Surrogate-model predictions

Compound & Symmetry & Case & Method & Eb ((La_Hf–Te_O)¹⁺ from La_Hf¹⁻ + Te_O²⁺, > 0 is attractive) [eV] \\
\hline
monoclinic HfO2 & P21/c & La on Hf's site next to Te on O's site & ML-estimated hybrid DFT (HSE06) & 1.19 \\